Predictions of a model fitted to DFT (not first-principles results).

When Ba₄Ag₂Mn₂O₂(PO₃)(PO₄)₃ (space group P1) is calculated with ML-r2SCAN+U, the net magnetic moment μ is 0.11 Bohr magnetons per atom. We ran ML-r²SCAN on Zr₈Rh₃Ag (space group P4/mmm) and found that its reflectance at a wavelength of 450 nm is 57 %.